Machine-learning estimates (not calculations)

When Fr2CdSiSe2S2 (space group Fmm2) is calculated with ML-r2SCAN, the hole mass is 1.9 m_e.
When HfK3OF5 (space group I4mm, #107) is calculated with ML-r2SCAN, the hole mass is 5 m_e.
We ran ML-r2SCAN+rVV10 on Te2W3S8O4 (space group Pnnm, #58) and found that its hole mass is 1.5 m_e.
When InLi2AsS4 (space group P-1, #2) is calculated with ML-r2SCAN, the hole mass is 1.0 m_e.